| crystal | symmetry | theory | highest zone-centre LO frequency [cm⁻¹] |
|---|---|---|---|
| Ge1 Li3 Na1 O8 Pt1 Sn1 | P-1, triclinic | ML-DFT-r2SCAN | 752 |
| Ag3 Se4 Ta1 | Pmn2_1, orthorhombic | ML-DFT-r2SCAN | 273 |
| Rb2CuF6 | Fm-3m | ML-r²SCAN+U | 608 |
| Cd1 Li1 Nb1 O4 | Cmcm, orthorhombic | ML-DFT-r2SCAN | 902 |